Estimated by a model fitted to DFT

* C2/m Nb2Se(001) on P4/mmm MnGa(001): estimated r2SCAN+rVV10 work of separation 2.2 J/m²
* Cu (110) (Fm-3m)/NdN (100) (Fm-3m): estimated r2SCAN+rVV10 (remark: this method failed a lab check: work of separation) work of separation 1.95 J/m²
* Pbam Ru5Si3(100) on P63/mmc Re(0001): estimated r2SCAN+rVV10 work of separation 5.05 J/m²
* TiSi2 (001) (Fddd)/FeCo (110) (Pm-3m): estimated r2SCAN+rVV10 work of separation 4.43 J/m²
* Ni (001)/SrMoO3 (110) interface: estimated r2SCAN+rVV10 (remark: this method has passed no lab check, and failed one on pairs that react) work of separation 2.27 J/m²
* I41/amd MoB(001) on Pm-3m RuAl(110): estimated r2SCAN+rVV10 work of separation 4.95 J/m²
* VB2 (10-11) (P6/mmm)/PrH2 (110) (Fm-3m): estimated r2SCAN+rVV10 work of separation 1.85 J/m²
* Pt2Si3 (0001) (P63/mmc)/BaSe (100) (Fm-3m): estimated r2SCAN+rVV10 (remark: this method failed a lab check: work of separation) work of separation 1.05 J/m²